Machine-learning estimates, not calculations

## monoclinic zirconia, substitutional Cd impurity at the Zr site adjacent to a substitutional Li impurity at the Zr site
surrogate HSE06 results
pairing energy (Fermi level at the host's own trapped hole's level, isolated defects minus complex): 0.69 eV

## zincite (zinc oxide), substitutional Te impurity at the O site adjacent to a substitutional Ti impurity at the Zn site
estimated HSE06 results
pairing energy (E_F at midgap, isolated defects minus complex): 0.16 eV

## alpha-quartz silica, substitutional C impurity at the O site adjacent to a substitutional Ca impurity at the Si site
ML-HSE06 results
pairing energy (neutral defects, isolated defects minus complex): 4.95 eV

## wurtzite GaN (P63mc), Sc on Ga's site next to interstitial Ni
ML-HSE06 results
pairing energy ((Sc_Ga-Ni_i) (q = 0) from Sc_Ga (q = 0) + Ni_i (q = 0), isolated defects minus complex): 0.27 eV

## IGZO (#10), substitutional Sr impurity at the In site adjacent to a substitutional Ta impurity at the In site, compositionally ordered alloy
estimated HSE06 results
pairing energy (neutral defects, isolated defects minus complex): 3.34 eV

## beta-gallium oxide, substitutional Fe impurity at the Ga site adjacent to a substitutional I impurity at the O site
ML-HSE06 results
pairing energy ((Fe_Ga-I_O) (q = +1) from Fe_Ga (q = 0) + I_O (q = +1), isolated defects minus complex): 0.14 eV

## A-type lanthanum oxide, substitutional As impurity at the La site adjacent to a substitutional Sn impurity at the La site
ML-predicted HSE06 results
pairing energy ((As_La-Sn_La) (q = -1) from As_La (q = 0) + Sn_La (q = -1), isolated defects minus complex): 0.52 eV

## theta-Al2O3 (C2/m), Mg on Al's site next to interstitial Cu
ML-predicted HSE06 results
pairing energy ((Mg_Al-Cu_i) (q = +2) from Mg_Al (q = 0) + Cu_i (q = +2), isolated defects minus complex): 1.59 eV

## ferroelectric orthorhombic hafnium oxide, substitutional Li impurity at the Hf site adjacent to a substitutional Ni impurity at the Hf site
ML-HSE06 results
pairing energy (E_F at midgap, isolated defects minus complex): -0.57 eV

## rutile germanium dioxide, substitutional N impurity at the O site adjacent to a substitutional Ta impurity at the Ge site
ML-predicted HSE06 results
pairing energy (neutral defects, isolated defects minus complex): 2.12 eV

## 4H-silicon carbide, substitutional Pd impurity at the C site adjacent to a substitutional Se impurity at the Si site
ML-estimated HSE06 results
pairing energy (neutral defects, isolated defects minus complex): 2.86 eV

## zinc blende Si0.5Ge0.5 (#216), substitutional B impurity at the Ge site adjacent to a substitutional Bi impurity at the Si site, compositionally ordered alloy
ML-estimated HSE06 results
pairing energy (E_F at the CBM, isolated defects minus complex): 0.46 eV

## cassiterite (tin dioxide), Cl interstitial adjacent to a H interstitial
ML-estimated HSE06 results
pairing energy ((Cl_i-H_i) (q = 0) from Cl_i (q = +1) + H_i (q = +1) + 2 e⁻, isolated defects minus complex): 0.08 eV

## c-indium oxide, substitutional Ga impurity at the In site adjacent to a vanadium interstitial
ML-estimated HSE06 results
pairing energy ((Ga_In-vanadium_i) (q = +3) from Ga_In (q = 0) + vanadium_i (q = +3), isolated defects minus complex): 0.55 eV

## cubic boron nitride, substitutional Sc impurity at the B site adjacent to a N vacancy
ML-HSE06 results
pairing energy ((Sc_B-V_N) (q = +2) from Sc_B (q = 0) + V_N (q = +2), isolated defects minus complex): 2.29 eV

## alpha-SnO (P4/nmm), Nb on Sn's site next to a vacancy of Sn
ML-HSE06 results
pairing energy (E_F at the CBM, isolated defects minus complex): 0.72 eV

## HfZrO4 (Pc), La on Zr's site next to a vacancy of Zr, an ordered alloy
ML-predicted HSE06 results
pairing energy ((La_Zr-V_Zr) (q = 0) from La_Zr (q = 0) + V_Zr (q = 0), isolated defects minus complex): 1.23 eV

## diamond cubic silicon, substitutional Ag adjacent to substitutional Au
estimated HSE06 results
pairing energy ((Ag_Si-Au_Si) (q = +1) from Ag_Si (q = 0) + Au_Si (q = +1), isolated defects minus complex): 1.63 eV

## wurtzite aluminum nitride (#186), substitutional As impurity at the N site adjacent to a substitutional Ge impurity at the Al site
ML-predicted HSE06 results
pairing energy (E_F at midgap, isolated defects minus complex): 0.43 eV

## CuAu-I ordered In0.5Ga0.5As, substitutional Ca impurity at the In site adjacent to a substitutional Mn impurity at the In site, compositionally ordered alloy
ML-predicted HSE06 results
pairing energy ((Ca_In-Mn_In) (q = -2) from Ca_In (q = -1) + Mn_In (q = -1), isolated defects minus complex): -0.24 eV

## cubic gallium arsenide, substitutional Se impurity at the As site adjacent to a Cr interstitial
estimated HSE06 results
pairing energy ((Se_As-Cr_i) (q = +1) from Se_As (q = +1) + Cr_i (q = 0), isolated defects minus complex): 0.19 eV

## zinc blende indium phosphide (#216), substitutional Be impurity at the In site adjacent to a substitutional Ta impurity at the In site
ML-predicted HSE06 results
pairing energy ((Be_In-Ta_In) (q = 0) from Be_In (q = -1) + Ta_In (q = +1), isolated defects minus complex): 0.31 eV

## diamond-cubic germanium (#227), substitutional Ti adjacent to a H interstitial
ML-predicted HSE06 results
pairing energy (neutral defects, isolated defects minus complex): 0.29 eV

## β-silicon nitride, substitutional Ti impurity at the Si site adjacent to a Fe interstitial
surrogate HSE06 results
pairing energy ((Ti_Si-Fe_i) (q = -2) from Ti_Si (q = -2) + Fe_i (q = 0), isolated defects minus complex): 1.01 eV

## hafnon (hafnium silicate), O vacancy adjacent to a Co interstitial
estimated HSE06 results
pairing energy ((V_O-Co_i) (q = +4) from V_O (q = +2) + Co_i (q = +2), isolated defects minus complex): -1.02 eV

## anatase titanium dioxide (#141), substitutional Mo impurity at the Ti site adjacent to a Cr interstitial
estimated HSE06 results
pairing energy ((Mo_Ti-Cr_i) (q = +1) from Mo_Ti (q = 0) + Cr_i (q = +1), isolated defects minus complex): 0.36 eV

## 2H-molybdenum disulfide (#194), substitutional Al impurity at the Mo site adjacent to a substitutional Nb impurity at the Mo site
estimated HSE06 results
pairing energy ((Al_Mo-Nb_Mo) (q = -2) from Al_Mo (q = -1) + Nb_Mo (q = -1), isolated defects minus complex): -0.44 eV